Formula & Space group & Theory & Smallest intraband plasma frequency [eV] \\
\hline
SrZnSn3 & I4mm & ML-DFT (r2SCAN) & 2.04 \\
Hf8Sc4SbN3 & C222_1 & ML-DFT (r2SCAN) & 1.58 \\
Ti6ON2 & Pnnm & ML-DFT (r2SCAN) & 1.87 \\
SrZrMn4Al2 & P-6m2 & ML-DFT (r2SCAN) & 0.89 \\
Pd2Pt7MgSb2 & Cmmm & ML-DFT (r2SCAN) & 2.91 \\
VMnPd14 & P4/mmm & ML-DFT (r2SCAN) & 3.78 \\
Cr6CN3 & R3 & ML-DFT (r2SCAN) & 1.33 \\
Ca12Mg7AlCo8 & C2/m & ML-DFT (r2SCAN) & 1.59 \\